# Surrogate-model predictions for known or invented materials

When LaMn3Fe4O12 (Im-3) is calculated with ML-r²SCAN+U, the elastic constant (C12) is 141 GPa.
When Ca4GeTe5 (I4) is calculated with ML-r²SCAN+rVV10, the elastic constant (C12) is 19 GPa.